Properties predicted by machine learning for materials that may not exist (not simulated directly).

[ML-r2SCAN, quasi-harmonic to first order] MgTiVN3 (P63mc): r²SCAN orientation-averaged coefficient of linear thermal expansion at 300 K = 8.1 ×10⁻⁶ K⁻¹
[ML-DFT-r2SCAN] Ca3HfTe4 (Pnma): mean linear CTE at 300 K = 15.9 ×10⁻⁶ K⁻¹
[ML-DFT-r2SCAN] Mg5Se4S (R3m): mean linear CTE at 300 K = 5.6 ×10⁻⁶ K⁻¹
[ML-r2SCAN+rVV10, quasi-harmonic to first order] Si2SnHgSe6 (P-31m): r²SCAN orientation-averaged coefficient of linear thermal expansion at 300 K = 14.1 ×10⁻⁶ K⁻¹
[ML-DFT-r2SCAN] SrZnO2 (P3121): mean linear CTE at 300 K = 8.7 ×10⁻⁶ K⁻¹
[ML-DFT-r2SCAN] MnGa (P4/mmm): mean linear CTE at 300 K = 17.1 ×10⁻⁶ K⁻¹
[ML-r2SCAN, quasi-harmonic to first order] Mg6FeO7 (R-3): r²SCAN orientation-averaged coefficient of linear thermal expansion at 300 K = 10.8 ×10⁻⁶ K⁻¹
[ML-DFT-r2SCAN] Rh2S (Pnma): mean linear CTE at 300 K = 10.3 ×10⁻⁶ K⁻¹
[ML-DFT-r2SCAN] LaTiAsO2 (Cmcm): mean linear CTE at 300 K = 11.3 ×10⁻⁶ K⁻¹
[ML-DFT-r2SCAN] Sr2ZrWN3 (P4mm): mean linear CTE at 300 K = 7.8 ×10⁻⁶ K⁻¹
[ML-r2SCAN+rVV10, quasi-harmonic to first order] Ba3Tl2O6 (I4/mmm): r²SCAN orientation-averaged coefficient of linear thermal expansion at 300 K = 14.6 ×10⁻⁶ K⁻¹
[ML-r2SCAN, quasi-harmonic to first order] MnGe (P213): r²SCAN orientation-averaged coefficient of linear thermal expansion at 300 K = 27.0 ×10⁻⁶ K⁻¹